Estimates for ideal, clean interfaces

We ran surrogate r²SCAN+rVV10 on P41212 Ti5Si4(001) on P43212 Y2Ge2O7(001) (remark: this method failed a lab check: work of separation) and found that its work of separation is 1.9 J/m².

We ran surrogate r²SCAN+rVV10 on P-4m2 AlInAs2(112) [zincblende (110)] on Fm-3m KBr(110) and found that its work of separation is 0.29 J/m².

We ran surrogate r²SCAN+rVV10 on tetragonal Ba3In2O6(001)/tetragonal PrOI(001) and found that its work of separation is 0.27 J/m².

When rhombohedral LaCuO3(10-14)/cubic ZnSe(110) is calculated with surrogate r²SCAN+rVV10 (remark: this method failed a lab check: work of separation), the work of separation is 1.24 J/m².